Machine-learning estimates, not calculations

cubic Au(110) on a cubic HfC(100) substrate was studied in ML-predicted r2SCAN+rVV10, where its interface separation energy equals 2.2 J/m2.

Sr(111) on MoN-ended MoN(11−20) (δ-MoN structure) was studied in ML-predicted r2SCAN+rVV10 (remark: this method has passed no lab check, and failed one on pairs that react), where its work of interfacial separation per unit area equals 1.98 J/m2.

Within ML-predicted r2SCAN+rVV10, orthorhombic HfGe2(010) on an orthorhombic PtF4(010) substrate (remark: this method failed a lab check: work of separation) is found to have an interface separation energy of 5.04 J/m2.

Pm-3m PdCu3(100) on I-42d CuBS2(101) was studied in ML-predicted r2SCAN+rVV10 (remark: this method failed a lab check: work of separation), where its interface separation energy equals 1.98 J/m2.

Within ML-predicted r2SCAN+rVV10, cubic Pt(111) on a hexagonal MoTe2(0001) substrate (remark: this method failed a lab check: work of separation) is found to have an interface separation energy of 1.25 J/m2.

cubic Pd(111) on a cubic Li(100) substrate was studied in ML-predicted r2SCAN+rVV10, where its interface separation energy equals 3.06 J/m2.

R32 Ni3S2(10-11) on I-42d MgGeP2(001) was studied in ML-predicted r2SCAN+rVV10 (remark: this method failed a lab check: work of separation), where its interface separation energy equals 1.51 J/m2.

Fdd2 PtF4(010) on R-3 La4Ti3O12(01-12) was studied in ML-predicted r2SCAN+rVV10, where its interface separation energy equals 1.59 J/m2.

hexagonal ScB2(10-11) on a cubic ScPt(110) substrate was studied in ML-predicted r2SCAN+rVV10, where its interface separation energy equals 3.33 J/m2.

Within ML-predicted r2SCAN+rVV10, cubic Al(100) on a tetragonal KGa3(112) substrate (remark: this method failed a lab check: work of separation) is found to have an interface separation energy of 1.4 J/m2.

Within ML-predicted r2SCAN+rVV10, orthorhombic CuSbS2(001) on a hexagonal ZnS(10-10) [4H polytype] substrate is found to have an interface separation energy of 0.6 J/m2.

Within ML-predicted r2SCAN+rVV10, hexagonal YCu5(10-10) on a cubic Cu(100) substrate is found to have an interface separation energy of 2.78 J/m2.

cubic LaB6(111) on an orthorhombic LaYO3(110) substrate was studied in ML-predicted r2SCAN+rVV10 (remark: this method failed a lab check: work of separation), where its interface separation energy equals 1.53 J/m2.

Fd-3m PrMg2(111) on P-3m1 ZrTe2(0001) was studied in ML-predicted r2SCAN+rVV10, where its interface separation energy equals 1.48 J/m2.

Within ML-predicted r2SCAN+rVV10, Fm-3m ThSe(100) on Pm-3m HoTl(100) is found to have an interface separation energy of 1.55 J/m2.

Within ML-predicted r2SCAN+rVV10, P42/n Hf3Ge(110) on P-3m1 MgO2H2(0001) (remark: this method failed a lab check: work of separation) is found to have an interface separation energy of 1.03 J/m2.

Within ML-predicted r2SCAN+rVV10, cubic PrHg(100) on a monoclinic InGa3N4(010) [wurtzite (11-20)] substrate (remark: this method failed a lab check: work of separation) is found to have an interface separation energy of 3.08 J/m2.

Within ML-predicted r2SCAN+rVV10, Pnma Fe3C(010) on Fd-3m Ge(110) (remark: this method failed a lab check: work of separation) is found to have an interface separation energy of 3.03 J/m2.

Within ML-predicted r2SCAN+rVV10, monoclinic Sr2B2O5(001) on a monoclinic Cu2SiSe3(010) substrate is found to have an interface separation energy of 1.14 J/m2.

I41md NbAs(001) on Pm-3m LiTl(111) was studied in ML-predicted r2SCAN+rVV10, where its interface separation energy equals 2.28 J/m2.

Within ML-predicted r2SCAN+rVV10, hexagonal Sr(0001) on a cubic TiRu(100) substrate is found to have an interface separation energy of 2.22 J/m2.

Within ML-predicted r2SCAN+rVV10, I-42d ZnCN2(110) on Pm-3m KZnF3(110) is found to have an interface separation energy of 0.63 J/m2.

cubic Au(100) on a tetragonal TaO2(101) substrate was studied in ML-predicted r2SCAN+rVV10, where its interface separation energy equals 1.96 J/m2.

Within ML-predicted r2SCAN+rVV10, La(111) on LaInO3(001) (orthorhombic perovskite structure) (remark: this method failed a lab check: a work of adhesion's change between two substrates) is found to have a work of interfacial separation per unit area of 3.04 J/m2.